Values estimated by a neural network (not first-principles results).

Task: estimate the ML-HSE06 result for Li4ZnMnO6 in P4mm.
Answer: electronic permittivity 5.19

Task: estimate the ML-r2SCAN and r2SCAN+rVV10 result for Hf4(CO3)Br6·H2O in P21/m.
Answer: electronic permittivity 3.98

Q: What does ML-HSE06 give for Sr3Sn2Ge5Te10 in P-1?
A: The electronic permittivity is 14.8.

Task: estimate the ML-HSE06 result for Tb3ONSe2 in C2/m.
Answer: electronic permittivity 5.73

Q: What does ML-r2SCAN give for Li2ZnGeS4 in I-4?
A: The electronic permittivity by r2SCAN is 4.62.

Q: What does ML-HSE06 give for NaTeAsS4 in Pbcm?
A: The electronic permittivity is 6.29.

Task: estimate the ML-HSE06 result for CdZn3S4 in Pmn21.
Answer: electronic permittivity 5.15

Task: estimate the ML-r2SCAN+U and HSE06 result for NaAg3O4 in P2_1/c.
Answer: electronic permittivity 7.95